Surrogate-model predictions

Within surrogate r2SCAN meta-GGA, F_i migration in bcc Ta is found to have a migration barrier of 0.74 eV. Within estimated HSE06 hybrid DFT, B_i migration in bulk 2H-WSe2 (1- charge state) is found to have a migration barrier of 1.29 eV. Within surrogate r2SCAN meta-GGA, C_i migration in tetragonal ZrO2 (4+ charge state) is found to have a migration barrier of 1.4 eV. Within estimated r2SCAN meta-GGA, Pd_i migration in wurtzite ZnO (2+ charge state) is found to have a migration barrier of 0.98 eV.